Approximate values: calculated results with some random noise added.

In the approximate hybrid DFT (HSE06) description of a hydrogen interstitial defect next to the aluminum vacancy in theta-aluminum oxide, the binding energy of the complex (positive means attraction) for neutral pair from neutral constituents is 5.95 eV.
Going by approximate hybrid DFT (HSE06), the binding energy of the complex (positive means attraction) for neutral pair from neutral constituents for Zn on Al's site next to a vacancy of Al in alpha-Al2O3 (R-3c) (remark: Zn_Al–v_Al(0) can rearrange into a lower defect; Zn_Al–v_Al can rearrange into a lower defect; v_Al can rearrange into a lower defect) should be about 1.1 eV.
Our approximate hybrid DFT (HSE06) estimate of the binding energy of the complex (positive means attraction) for neutral pair from neutral constituents for zinc-site silicon next to oxygen-site chlorine in wurtzite zinc oxide is -1.72 eV.
System: germanium-site silicon next to oxygen-site nitrogen in tetragonal germania; functional: approximate hybrid DFT (HSE06); binding energy of the complex (positive means attraction) for neutral pair from neutral constituents: about 0.52 eV.
According to approximate hybrid DFT (HSE06), the binding energy of the complex (positive means attraction) for neutral pair from neutral constituents for a hydrogen interstitial defect next to arsenic-site silicon in zinc-blende gallium arsenide (F-43m) equals 2.6 eV.
